| Crystal | Symmetry | Theory | Double refraction |
|---|---|---|---|
| orthorhombic CaMoO$_4$ (calcium molybdate) | Pbcn | ML-r²SCAN | 0.096 |